These notes report only estimates from a machine-learned model of what the named methods would give, not calculations or measurements. Some random noise has been added.

For Te on a host lattice site in the interfacial region of WGe2/Si(110) (remark: an idealized interface), the minimum segregation energy (interface minus semiconductor interior, at the most favourable site) expected from estimated DFT (r2SCAN) is -1.9 eV.
In the case of the O_i defect at the interface between Zr5Ge3 and Si(111) (remark: an idealized interface), the segregation energy from estimated DFT (r2SCAN) is -1.3 eV.
The estimated DFT (r2SCAN) value of the relaxed separation energy per unit area for Au(111) on Re-terminated ReB2(0001) (rhenium diboride type) with a sheet density of 5.9e14 Si atoms per cm² between them (remark: not checked against measurements) is 2.3 J/m^2.
Modelling the ZrRh3/Ge(110) interface with substitutional Sn on the Ge site (remark: an idealized interface) with estimated DFT (r2SCAN), one finds that the dopant segregation energy (best interface site relative to the semiconductor interior, negative if the interface is preferred) is -0.34 eV.
For the binding energy (positive if they attract) (between neutral defects) of the Sb_{Si}-Li_{Si} complex in zinc-blende Si0.5Ge0.5 (modeled as an ordered alloy), estimated hybrid DFT (HSE06) yields about 1.37 eV.
Estimated hybrid DFT (HSE06) | diamond-cubic Ge (Fd-3m) containing one Cr atom in an interstitial position attached to the dopant-decorated vacancy Mg2V | capture energy (drop in energy on adding one neutral interstitial to the neutral cluster) | 1.7 eV
For the segregation energy (negative when the best interface site is more stable than a site inside the semiconductor) of P on the Si sublattice at the plane of contact between Cr3Si and SiGe(110) (remark: an idealized interface), estimated DFT (r2SCAN) yields -1.3 eV.
